Properties predicted by machine learning:

According to ML-HSE06, PdBe₈Zn₇S₁₆(11-1) in P1 (from the bulk band edges) has an ionization potential of 6.45 eV.

At the ML-r²SCAN level, TlHfO₅As(001) in P2₁/c (from the bulk band edges) shows an ionization potential of 6.79 eV.

At the ML-HSE06 level, MnBa₈Si₂O₁₄(201) in C2 (from the bulk band edges) shows an ionization potential of 4.65 eV.

According to ML-HSE06, the (301) surface of CsZnRhF6 in Imma (from the bulk band edges) has an ionization potential of 7.44 eV.

According to ML-HSE06, MoBiO₄F(20-1) in C2/m (from the bulk band edges) has an ionization potential of 7.80 eV.

According to ML-r²SCAN, Cl₃AsO₄(100) in P2/c (from the bulk band edges) has an ionization potential of 7.94 eV.

At the ML-r2SCAN+rVV10 level, H₃OBeF₃(11-21) in P3m1 (from the bulk band edges) shows an ionization potential of 9.71 eV.

At the ML-r2SCAN+rVV10 level, ordered AlSb₀.₅As₀.₅(100) in P-4m2 (from the bulk band edges) shows an ionization potential of 5.20 eV.

According to ML-r²SCAN, InN(311) in Fm-3m (from the bulk band edges) has an ionization potential of 5.26 eV.

At the ML-HSE06 level, CoMnP₂O₈(10-1) in P2₁/m (from the bulk band edges) shows an ionization potential of 9.02 eV.

At the ML-r2SCAN+U level, the (110) surface of MnFe3In4O12 in C2/c (from the bulk band edges) shows an ionization potential of 5.37 eV.

According to ML-HSE06, PtSn₂Br₆(100) in P2₁/c (from the bulk band edges) has an ionization potential of 6.81 eV.

At the ML-r2SCAN+U level, AmNa₆O₆(2-1-13) in R-3 (from the bulk band edges) shows an ionization potential of 3.57 eV.

According to ML-HSE06, the (010) surface of FeC4ONH7Br in C2/m (from the bulk band edges) has an ionization potential of 6.51 eV.

At the ML-HSE06 level, ordered GeSe₁.₅S₀.₅(100) in P-1 (from the bulk band edges) shows an ionization potential of 6.46 eV.

At the ML-HSE06 level, Sr₂NiTe₃S₉(010) in P-1 (from the bulk band edges) shows an ionization potential of 5.65 eV.